Neural-network predictions for possibly hypothetical materials (not calculations).

Compound, Symmetry, Theory, Volume [Å³ per atom]
Mn₃RhO₈, Cmc2₁, ML-r2SCAN+U, 10.3
Ta2Cr3Ag, P63/mmc, ML-r2SCAN, 15.1
MoGaSi, Cmcm, ML-r2SCAN, 14.2
Sc₂Fe₂P₃, R3̄m, ML-r2SCAN, 15.4